According to ML-r2SCAN and HSE06, Cu2PbF8 (C2/m) has a static permittivity of 7.
According to ML-r2SCAN and r2SCAN+rVV10, SnCaSe2 (Fddd) has a static permittivity of 68.
According to ML-r2SCAN, yttrium molybdate (Pbcn) has a static permittivity of 7.
At the ML-r2SCAN level, Nd2TiC5N10 (Cmm2) shows a static permittivity of 13.
According to ML-PBE0, LiScTi2O6 (P21/m) has a static permittivity of 23.
At the ML-r2SCAN and r2SCAN+rVV10 level, C7H12AgNO3S (C2) shows a static permittivity of 4.1.
According to ML-PBEsol+U, Ba2RuO4 (Pbca) has a static permittivity of 22.
At the ML-r2SCANh level, Na2Zr6O13 (C2/m) shows a static permittivity of 19.
According to ML-r2SCAN, Pb4OF6 (P212121) has a static permittivity of 18.
At the ML-r2SCAN level, CaB2TeO6 (Cc) shows a static permittivity of 11.
According to ML-r2SCANh, AgZn2AlSe4 (P21) has a static permittivity of 9.
At the ML-r2SCANh level, LiMgAlP2 (P21/c) shows a static permittivity of 12.
According to ML-HSE06, Si2PoO6 (Pnma) has a static permittivity of 14.
At the ML-r2SCAN level, RbInSiSe4 (I-4) shows a static permittivity of 8.
At the ML-r2SCAN level, ordered AgSn0.5Si0.5S2 (Pmn21) shows a static permittivity of 17.
According to ML-r2SCAN+U and HSE06, Sr39LaCu15HgO64 (P1) has a static permittivity of 15.